Machine-learning estimates

Calculations on amorphous Ag–Na–Te–Se (21 at.% Ag, 13 at.% Na, 12 at.% Te and 54 at.% Se) with ML-r2SCAN with HSE06's shift (remark: a learned potential made the glass; this method failed a lab check) yield an estimated E_g (Tauc) of 0.8 eV. Calculations on Pd (001)/GaN (10−10) (wurtzite structure) with ML-r2SCAN+rVV10 with HSE06 band edges yield a Schottky barrier to the conduction band of 1.8 eV.